Output of a DFT surrogate for known or invented materials

With ML-DFT-r2SCAN, we obtain for BaMo$_6$Mg$_8$ intermetallic [R$\bar{3}$] a K of 69 GPa.

With ML-DFT-r2SCAN, we obtain for Rh2MnNi [Fm-3m] a K of 206 GPa.

Calculations on the calcium manganese indium nitride Ca$_7$MnIn$_2$N$_5$ [P2$_1$3] with ML-DFT-r2SCAN yield a K of 61 GPa.

With ML-r2SCAN+rVV10, we obtain for YbBa2Te4 [Cccm] a K of 33 GPa.

Calculations on YbAl$_2$ intermetallic [P6$_3$/mmc] with ML-DFT-r2SCAN yield a K of 68 GPa.

With ML-DFT-r2SCAN, we obtain for the calcium platinum silicide Ca$_2$PtSi [Amm2] a K of 53 GPa.

Calculations on C25H24AgN8S3P [P1] with ML-r2SCAN+rVV10 yield a K of 10 GPa.

With ML-DFT-r2SCAN, we obtain for CrNi$_9$Al$_2$ intermetallic [P4/mmm] a K of 201 GPa.

Calculations on Sr2AlNi2 [P4/mbm] with ML-DFT-r2SCAN yield a K of 45 GPa.

With ML-DFT-r2SCAN, we obtain for the manganese molybdenum oxide Mn$_4$Mo$_5$O$_{17}$ [P$\bar{1}$] a K of 117 GPa.

Calculations on Zr$_2$Sc$_4$Ti$_2$P$_2$Pd$_5$ [Pm$\bar{3}$m] with ML-DFT-r2SCAN yield a K of 131 GPa.

With ML-DFT-r2SCAN, we obtain for the yttrium lead carbide Y$_5$Pb$_3$C$_4$ [P4/mbm] a K of 72 GPa.

Calculations on Sb$_{16}$O$_{25}$ [I$\bar{4}$2m] with ML-DFT-r2SCAN yield a K of 37 GPa.

Calculations on Au$_2$Mg$_2$Ni intermetallic [I4/mmm] with ML-DFT-r2SCAN yield a K of 104 GPa.

With ML-DFT-r2SCAN, we obtain for LaAg$_4$Mg$_2$ intermetallic [I4/mmm] a K of 73 GPa.

Calculations on ZrPtGa$_2$ intermetallic [Cmcm] with ML-DFT-r2SCAN yield a K of 156 GPa.

Calculations on V5RhIr4 [R-3m] with ML-DFT-r2SCAN yield a K of 275 GPa.

With ML-r2SCAN+rVV10, we obtain for Al3BiTe3 [No. 166] a K of 25 GPa.

With ML-DFT-r2SCAN, we obtain for LaBi$_2$O$_4$F [P4/mmm] a K of 75 GPa.

Calculations on La$_{18}$AlAg$_7$Rh$_{10}$ intermetallic [Imm2] with ML-DFT-r2SCAN yield a K of 57 GPa.

With ML-r2SCAN+rVV10, we obtain for Ba$_5$YPuSb$_2$Te$_5$ [P$\bar{1}$] a K of 36 GPa.

Calculations on the nickel copper arsenide NiCuAs$_2$ [P$\bar{3}$m1] with ML-DFT-r2SCAN yield a K of 121 GPa.

With ML-DFT-r2SCAN, we obtain for the chromium palladium antimonide Cr$_2$Pd$_4$Sb [C2/m] a K of 141 GPa.

With ML-r2SCAN+rVV10, we obtain for Sn3TeSe2 [C2221] a K of 29 GPa.

With ML-DFT-r2SCAN, we obtain for CaNi$_2$Al intermetallic [R$\bar{3}$m] a K of 69 GPa.

With ML-DFT-r2SCAN, we obtain for the barium yttrium chloride BaY$_7$Cl$_{12}$ [R$\bar{3}$] a K of 28 GPa.

With ML-DFT-r2SCAN, we obtain for La$_9$Al$_4$Cu$_2$ intermetallic [R$\bar{3}$m] a K of 40 GPa.

With ML-DFT-r2SCAN, we obtain for the yttrium aluminum sulfide Y$_3$AlS$_6$ [Cmc2$_1$] a K of 72 GPa.

Calculations on the rhodium aluminum silicide RhAl$_6$Si$_2$ [P$\bar{6}$2m] with ML-DFT-r2SCAN yield a K of 107 GPa.

Calculations on YbMg$_4$Sc$_8$ intermetallic [I4/mmm] with ML-DFT-r2SCAN yield a K of 47 GPa.

With ML-DFT-r2SCAN, we obtain for CaZnSi2P4 [I-4] a K of 68 GPa.

With ML-r2SCAN+U, we obtain for Ni$_{10}$Bi$_2$Mo$_3$RhO$_{26}$ [P$\bar{1}$] a K of 129 GPa.